Machine-learning estimates, not calculations

We ran ML-HSE06 on the 1NN complex of K occupying one Hf site with the Si-on-Hf substitution in polar orthorhombic HfO2 (Pca21) and found that its binding energy with the Fermi level at mid-gap is 1.24 eV. We ran ML-predicted HSE06 on In on Ga's site next to a vacancy of P in zinc-blende GaP and found that its charge-conserving binding energy for In_Ga(0) + v_P(-3) → In_Ga–v_P(-3) is 0.65 eV.